Surrogate-model predictions

Crystal & Functional & Remark & Separation work [J/m²] \\
\hline
Au(110) on top of Pb₂O₃(10-1) & ML-r2SCAN+rVV10 & this method failed a lab check: work of separation & 1.2 \\
WC(10-10) on top of VP(10-10) & ML-r2SCAN+rVV10 & - & 2.9 \\
PdCu₃(100) on top of Ba₂Bi₂O₅(100) & ML-r2SCAN+rVV10 & this method failed a lab check: work of separation & 1.1 \\
Cu₃Al(001) on top of Ca(111) & ML-r2SCAN+rVV10 & - & 2.2 \\
CoPt(100) on top of SrNb₄O₆(001) & ML-r2SCAN+rVV10 & - & 1.8 \\
ZrSi₂(001) on top of ErAs(100) & ML-r2SCAN+rVV10 & - & 1.4 \\
Rb₂HgO₂(101) on top of t-HfO₂(001) & ML-r2SCAN+rVV10 & - & 0.3 \\
β-Co(111) on top of Zr(0001) & ML-r2SCAN+rVV10 & - & 4.5 \\
Zr₂InN(10-10) on top of hexagonal Co(10-10) & ML-r2SCAN+rVV10 & - & 2.3 \\
Fm-3m Ag(100) on Pca21 CoAsS(010) & ML-r2SCAN+rVV10 & this method failed a lab check: work of separation & 1.3 \\
LaPd₃(100) on top of PtSn(10-10) & ML-r2SCAN+rVV10 & - & 2.8 \\
Im-3m Cr(110) on P-421m BaSe3(100) & ML-r2SCAN+rVV10 & this method failed a lab check: work of separation & 3 \\
HoTl(110) on top of HfB₂(0001) & ML-r2SCAN+rVV10 & - & 3.5 \\
FeAl₃Si₂(100) on top of RuAs₂(101) & ML-r2SCAN+rVV10 & this method failed a lab check: work of separation & 2.4 \\
I4/m Nb5Te4(110) on Fm-3m Au(100) & ML-r2SCAN+rVV10 & - & 1.3 \\
Ti₂AlN(0001) on top of TiSi₂(111) (Fddd) & ML-r2SCAN+rVV10 & - & 3.9 \\
Os(10-11) on top of YRh₂(100) & ML-r2SCAN+rVV10 & - & 4.5 \\
Ni₃N(0001) on top of PtSb(10-11) & ML-r2SCAN+rVV10 & - & 3 \\
Nb₂Se(100) on top of ThIr₅(11-21) & ML-r2SCAN+rVV10 & - & 3.2 \\
NiGe(001) on top of Ti₃O(0001) & ML-r2SCAN+rVV10 & - & 4 \\
Ir₃Si(001) on top of Ni₂Ge(001) & ML-r2SCAN+rVV10 & - & 4.6 \\
Ti₃B₄(001) on top of CaCO₃(0001) & ML-r2SCAN+rVV10 & this method failed a lab check: work of separation & 1.1 \\
LaZn₅(0001) on top of Cu₃Sn(100) & ML-r2SCAN+rVV10 & - & 2.6 \\
hexagonal NbN(10-10) on top of CrB(111) & ML-r2SCAN+rVV10 & - & 2.6 \\